Estimates, from a fitted model

# ML-estimated formation enthalpy [eV/at.]; ML-estimated volume per atom [Å³]; ML-estimated hardness [HV]; ML-estimated polycrystalline bulk modulus [gigapascals]; ML-estimated fusion temperature [K]
TmEr<sub>2</sub>Se<sub>2</sub>I<sub>5</sub>: -1.75 35.8 120 21.6 1302
LaH<sub>5</sub> [P6/mmm]: -0.40 10.33 307 42.2 861
CdH<sub>2</sub>S<sub>2</sub>: -0.39 18.09 107 18.7 694
Cd<sub>3</sub>S<sub>4</sub>: -0.60 23.0 169 53 1117
ZnIBr: -0.93 33.7 61 13.5 664
NiGa<sub>4</sub>: -0.25 16.30 450 89 663
Be<sub>13</sub>Ca: -0.07 9.91 1146 100 1710
O7SeSm2Zn: -2.54 12.61 755 133 1551
Cs3Sn20: -0.18 32.3 102 32.8 615
YZnSi3: -0.42 18.49 638 87 1253
GaScDy<sub>2</sub>O<sub>6</sub> [Pnma]: -3.53 12.11 1082 175 2204
Sn<sub>5</sub>TmTe<sub>10</sub>: -0.42 31.9 114 32.3 937
MgErO<sub>3</sub>: -3.38 11.38 914 161 2115
SnMnAu<sub>2</sub> [Fm-3m]: -0.20 17.94 146 99 1000
MgAg2: -0.15 17.73 156 78 1054
La<sub>6</sub>N<sub>5</sub>: -1.51 19.52 711 99 2008
CdRb<sub>2</sub>GeI<sub>6</sub>: -0.97 41.3 82 16.0 673
AuPb<sub>2</sub>F<sub>7</sub>: -1.87 15.92 155 40.3 747
VTa<sub>10</sub>: -0.02 17.75 203 196 2870
Sn<sub>2</sub>La [Cmcm]: -0.72 28.5 237 55 1458
CH<sub>2</sub>O<sub>3</sub>: -1.22 9.91 127 11.3 297
Br6F6: -0.58 21.9 76 9.6 250
Ta<sub>2</sub>Sr<sub>4</sub>O<sub>9</sub>: -3.29 15.29 595 97 2226
Co<sub>4</sub>S: -0.13 11.81 430 166 1315